Estimated by a model fitted to DFT

marcasite-type NiSb2 (010)/rhombohedral CdCN2 (01-12) junction / estimated r²SCAN+rVV10 (remark: this method failed a lab check: work of separation) / work of separation 0.45 J/m²
rhombohedral Bi (0001)/WC-type ZrTe (10-11) junction / estimated r²SCAN+rVV10 / work of separation 1.14 J/m²
cubic LaRh2 (100)/hexagonal Hf5Ge3 (10-10) junction / estimated r²SCAN+rVV10 / work of separation 3.76 J/m²
P6/mmm TaB2(0001) on R-3m B6As(10-11) / estimated r²SCAN+rVV10 (remark: this method failed a lab check: work of separation) / work of separation 4.12 J/m²
cubic Mo3Ga (110)/cubic LaPd3 (100) junction / estimated r²SCAN+rVV10 / work of separation 4.1 J/m²
monoclinic BiSe2 (100)/orthorhombic LaYO3 (001) junction / estimated r²SCAN+rVV10 / work of separation 1.22 J/m²
Bi (0001)/Sr2TiO4 (001) (K2NiF4 structure) / estimated r²SCAN+rVV10 (remark: this method failed a lab check: a work of adhesion's change between two substrates) / work of separation 0.36 J/m²
P-62m Pd2Si(10-10) on I-42d ZnSnSb2(101) / estimated r²SCAN+rVV10 (remark: this method failed a lab check: work of separation) / work of separation 1.66 J/m²